Machine-learning estimates, not calculations

[ML-predicted r²SCAN+rVV10] Pd(001)/CrB-structured TaB(111) interface (remark: this method has passed no lab check, and failed one on pairs that react): work of separation = 4.89 J/m²